Surrogate-model predictions for known or invented materials (not simulated directly):

We ran ML-r2SCAN on rhombohedral Hg4Ca5MgTe10 [R-3m, rhombohedral] and found that its enthalpy of formation is -1.11 eV/atom.
We ran ML-r2SCAN with HSE06 band edges on a nitrogen vacancy in monoclinic BeInAlSiN4 [Pc, monoclinic] (remark: further charges may be stable) and found that its charge-state transition level (+1/0) referenced to the VBM is 3.58 eV.
We ran ML-HSE06 on monoclinic RbNaRhF6 [C2/m, monoclinic] and found that its estimated E_g is 2.36 eV.
We ran ML-r2SCAN+rVV10 with HSE06 band edges on a ScAl3 (111) (Pm-3m)/CoO (100) (Fm-3m) stack (remark: this method failed a lab check) and found that its barrier height Φ_Bn is 1.97 eV.
We ran ML-r2SCAN+rVV10 on amorphous hafnium silicon oxynitride (Si/(Hf+Si) = 0.44, N/(N+O) = 0.56) (remark: a learned potential made the glass) and found that its Young modulus is 159 GPa.
When the (100) facet of orthorhombic Zr3Au4Ir2 [Cccm, orthorhombic] is calculated with ML-r2SCAN+rVV10, the electron work function is 4.67 eV.
We ran ML-r2SCAN on a neutral oxygen vacancy in tetragonal Ra2MgSi2O7 [P-421m, tetragonal] (O-rich conditions) and found that its formation energy is 6.02 eV.
We ran ML-r2SCAN on cubic MnCrIrPt [Pm-3, cubic] and found that its modulus of rigidity is 122 GPa.
When hexagonal Ca8Pd2Sn [P6322, hexagonal] is calculated with ML-r2SCAN, the estimated E_g is 0.00 eV.
We ran ML-r2SCAN+rVV10 on amorphous Hf0.5La0.36Ti0.14O1.82 (remark: a learned potential made the glass) and found that its formation energy E_f is -3.72 eV/atom.
We ran ML-RPBE on the (110) facet of cubic WZn [Pm-3m, cubic] and found that its DFT (RPBE) adsorption energy for H* is -0.61 eV.
When monolayer BiOBr on IrO2(110) is calculated with ML-r2SCAN+rVV10, the unrelaxed work of separation W_sep is 0.74 J/m2.
We ran ML-r2SCAN on amorphous Si44Ge34Ba18B4 oxide (remark: a learned potential made the glass) and found that its static relative permittivity is 6.93.
We ran ML-r2SCAN+rVV10 with HSE06 band edges on Pnma Ru2Si(100) on P31c Si3N4(10-10) (remark: this method failed a lab check) and found that its barrier height Φ_Bn is 4.18 eV.
We ran ML-r2SCAN+rVV10 on the (112) facet of orthorhombic KBaTaS4 [Pnma, orthorhombic] and found that its γ_surf is 0.40 J/m2.
We ran ML-r2SCAN on the (101) surface of Li3FeSi2O7 [P21] and found that its γ_surf is 0.85 J/m2.